Properties predicted by machine learning for materials that may not exist (not calculations)

We ran ML-r2SCAN on NiV3Zr3As2 (P-62m) and found that its shear modulus G is 87 GPa.

We ran ML-HSE06 on TaCu3Se2S2 (Pmn21) and found that its predicted energy gap is 2.4 eV.